Machine-learning estimates for possibly hypothetical materials (not first-principles results):

When intermetallic Zr$_2$RuAl$_3$ (P6$_3$/mmc) is calculated with ML-DFT-r2SCAN, the spin polarisation at Fermi level is 18 %. When the ruthenium cobalt silicide RuCo$_2$Si$_9$ (P4/mmm) is calculated with ML-DFT-r2SCAN, the spin polarisation at Fermi level is 11 %.